Estimated by a model fitted to DFT

Crystal, Functional, Remark, W_sep [J/m²]
film of SrMg2Sb2 (0001) on AlF3 (0001), ML-r2SCAN+rVV10, -, 1.03
film of V (110) on GaGeTe (0001), ML-r2SCAN+rVV10, this method failed a lab check: work of separation, 1.41
film of Ge4As2Te7 (0001) on Cs2PbCl6 (110), ML-r2SCAN+rVV10, -, 0.29
film of Ti2Se (100) on LiAlGe (110), ML-r2SCAN+rVV10, this method failed a lab check: work of separation, 1.83
film of hexagonal YSi2 (11-20) on MoC (10-10), ML-r2SCAN+rVV10, -, 2.72
Cmcm NbB(010) on P4/nmm CaHBr(001), ML-r2SCAN+rVV10, this method failed a lab check: work of separation, 0.43
film of Cu (111) on Nb5Ge3 (101), ML-r2SCAN+rVV10, -, 3.05
film of Ni2B (101) on Ta2C (10-10), ML-r2SCAN+rVV10, -, 6.07
film of MgB2 (0001) on Cu (111), ML-r2SCAN+rVV10, -, 3.93
film of TiTe2 (0001) on Zr2Se (110), ML-r2SCAN+rVV10, -, 1.85
Fd-3m YNi2(111) on Pm-3m HfRu(100), ML-r2SCAN+rVV10, -, 3.84
Pm-3m ScPd3(110) on P42/mnm SnO2(100), ML-r2SCAN+rVV10, this method failed a lab check: work of separation, 2.18
film of UO3 (100) on CaSe (100), ML-r2SCAN+rVV10, -, 0.64
film of Fe (100) on WB (001), ML-r2SCAN+rVV10, -, 4.96
film of HoTe (100) on Si (100), ML-r2SCAN+rVV10, this method failed a lab check: work of separation, 1.45
Cmcm Ta3N5(001) on R-3m B6As(01-12), ML-r2SCAN+rVV10, -, 2.13
I4/mmm TiGa3(001) on Fd-3m Ca2Ta2O7(100), ML-r2SCAN+rVV10, this method failed a lab check: work of separation, 0.96
Pnma SrNbO3(101) on P-1 HfZrO4(001) [baddeleyite (001)], ML-r2SCAN+rVV10, this method failed a lab check: work of separation, 1.56
film of HoS (100) on CoPt (001), ML-r2SCAN+rVV10, -, 2.89
film of CoSi (100) on AuZn (110), ML-r2SCAN+rVV10, -, 2.41
Fm-3m TiN(100) on I41md TaP(001), ML-r2SCAN+rVV10, -, 2.89
Pm-3m MgPd(110) on Fm-3m Pt(111), ML-r2SCAN+rVV10, -, 3.59
film of Cu3Al (100) on Ag2BaSnS4 (100), ML-r2SCAN+rVV10, this method failed a lab check: work of separation, 1.14
film of CaF2 (111) on KLaO2 (0001), ML-r2SCAN+rVV10, -, 0.26
film of Sr3BiN (110) on NiSi3P4 (102), ML-r2SCAN+rVV10, -, 1.18
film of FeNi3 (110) on TaN (10-10) [P-62m], ML-r2SCAN+rVV10, -, 4.01
film of Si3Ge (112) [diamond structure (110)] on LaNbO4 (010), ML-r2SCAN+rVV10, -, 0.76
film of LiO (0001) on Mg2PN3 (100), ML-r2SCAN+rVV10, -, 1.21
film of TmIn3 (111) on TiRe (100), ML-r2SCAN+rVV10, -, 3.38
film of Sr3As4 (110) on Rb2HgO2 (001), ML-r2SCAN+rVV10, -, 0.34
In (101)/rutile-structured GeO2 (110), ML-r2SCAN+rVV10, this method failed a lab check: a work of adhesion's change between two substrates, 0.9
film of Pt2B (0001) on CuInSe2 (103), ML-r2SCAN+rVV10, this method failed a lab check: work of separation, 1.98